## amorphous ZrO2–largely disordered La3Hf interface, with 4.5 interfacial O atoms per nm²
ML-r²SCAN results
remark: a learned potential made the glass
unrelaxed work of separation: 4.41 J/m²

## amorphous ZrO2–largely disordered ScW interface
ML-r²SCAN results
remark: a learned potential made the glass
unrelaxed work of separation: 4.88 J/m²

## amorphous SiO2–PdTi interface
ML-r²SCAN results
remark: a learned potential made the glass
unrelaxed work of separation: 1.71 J/m²

## amorphous Al2O3–NbMo interface, with 7 interfacial O atoms per nm²
ML-r²SCAN results
remark: a learned potential made the glass
unrelaxed work of separation: 2.13 J/m²

## amorphous HfO2–HfAu interface
ML-r²SCAN results
remark: a learned potential made the glass
unrelaxed work of separation: 3.26 J/m²

## crystalline Zr3VN4 on amorphous ZrO2 with 4.5 O/nm² between them
ML-r²SCAN results
remark: a learned potential made the glass
unrelaxed work of separation: 5.16 J/m²

## amorphous HfO2–LaGa interface
ML-r²SCAN results
remark: a learned potential made the glass
unrelaxed work of separation: 2.84 J/m²

## AlZn on amorphous HfO2 with 4.5 O/nm² between them
ML-r²SCAN results
remark: a learned potential made the glass
unrelaxed work of separation: 3.46 J/m²

## amorphous ZrO2–crystalline CrN interface, with 2 interfacial O atoms per nm²
ML-r²SCAN results
remark: a learned potential made the glass
unrelaxed work of separation: 3.21 J/m²

## amorphous ZrO2–Cu3Ru interface, with 4.5 interfacial O atoms per nm²
ML-r²SCAN results
remark: a learned potential made the glass
unrelaxed work of separation: 2.66 J/m²

## amorphous HfO2–Y3Fe interface
ML-r²SCAN results
remark: a learned potential made the glass
unrelaxed work of separation: 3.56 J/m²

## amorphous Al2O3–TaSi interface, with 4.5 interfacial O atoms per nm²
ML-r²SCAN results
remark: a learned potential made the glass
unrelaxed work of separation: 2.45 J/m²

## amorphous ZrO2–CdZr interface
ML-r²SCAN results
remark: a learned potential made the glass
unrelaxed work of separation: 2.16 J/m²

## Co3Sc on amorphous HfO2 with 7 O/nm² between them
ML-r²SCAN results
remark: a learned potential made the glass
unrelaxed work of separation: 3.76 J/m²

## amorphous ZrO2–AuCa interface
ML-r²SCAN results
remark: a learned potential made the glass
unrelaxed work of separation: 2.45 J/m²

## amorphous HfO2–CoNi interface, with 2 interfacial O atoms per nm²
ML-r²SCAN results
remark: a learned potential made the glass
unrelaxed work of separation: 2.31 J/m²